Surrogate-model predictions

Q: What does ML-predicted r²SCAN+rVV10 give for cubic TmAu(110) on top of rhombohedral AlF$_{3}$(11$\bar{2}$0) (remark: this method failed a lab check: work of separation)?
A: The work of separation is 1.32 J/m².

Task: estimate the ML-predicted r²SCAN+rVV10 result for Ce(111) on OsO2(101) (rutile structure) (remark: this method has passed no lab check, and failed one on pairs that react).
Answer: work of separation 4.9 J/m²

Q: What does ML-predicted r²SCAN+rVV10 give for I41md TaAs(001) on F-43m BeTe(100) (remark: this method failed a lab check: work of separation)?
A: The work of separation is 0.77 J/m².

Q: What does ML-predicted r²SCAN+rVV10 give for Cu3Au(111) on RuO2(101) (rutile structure) (remark: this method has passed no lab check, and failed one on pairs that react)?
A: The work of separation is 1.88 J/m².

Q: What does ML-predicted r²SCAN+rVV10 give for rhombohedral Ti$_{5}$Al$_{2}$C$_{3}$(0001) on top of orthorhombic PtF$_{4}$(010) (remark: this method failed a lab check: work of separation)?
A: The work of separation is 7.11 J/m².

Q: What does ML-predicted r²SCAN+rVV10 give for P6/mmm TaB2(0001) on Fm-3m Fe3Si(111)?
A: The work of separation is 4.55 J/m².

Q: What does ML-predicted r²SCAN+rVV10 give for orthorhombic IrGe(011) on top of monoclinic SrGeO$_{3}$(11$\bar{1}$) (remark: this method failed a lab check: work of separation)?
A: The work of separation is 0.74 J/m².

Q: What does ML-predicted r²SCAN+rVV10 give for cubic Mo$_{3}$Ga(100) on top of bct In(101)?
A: The work of separation is 2.69 J/m².

Q: What does ML-predicted r²SCAN+rVV10 give for CaCu5-type ThIr$_{5}$(0001) on top of cubic antiperovskite Na$_{3}$OCl(100) (remark: this method failed a lab check: work of separation)?
A: The work of separation is 1.94 J/m².

Q: What does ML-predicted r²SCAN+rVV10 give for hexagonal La(0001) on top of rhombohedral Al$_{2}$O$_{3}$(0001) (remark: this method failed a lab check: work of separation)?
A: The work of separation is 2.02 J/m².

Task: estimate the ML-predicted r²SCAN+rVV10 result for Pnma TiSi(001) on P63/mmc Re(0001).
Answer: work of separation 4.25 J/m²

Task: estimate the ML-predicted r²SCAN+rVV10 result for Cu3Au-type HfIr$_{3}$(111) on top of cubic perovskite SrMnO$_{3}$(111) (remark: this method failed a lab check: work of separation).
Answer: work of separation 3.05 J/m²

Task: estimate the ML-predicted r²SCAN+rVV10 result for Fm-3m TaC(100) on P63/mmc BaAgP(10-10) (remark: this method failed a lab check: work of separation).
Answer: work of separation 0.9 J/m²

Q: What does ML-predicted r²SCAN+rVV10 give for hexagonal Hf$_{5}$Si$_{3}$(0001) on top of cubic C(111) (remark: this method failed a lab check: work of separation)?
A: The work of separation is 4.8 J/m².

Q: What does ML-predicted r²SCAN+rVV10 give for cubic Ir(111) on top of cubic Ag$_{2}$O(100) (remark: this method failed a lab check: work of separation)?
A: The work of separation is 2.8 J/m².

Q: What does ML-predicted r²SCAN+rVV10 give for rhombohedral Bi$_{2}$Te$_{3}$(0001) on top of chalcopyrite CaGeN$_{2}$(001)?
A: The work of separation is 0.49 J/m².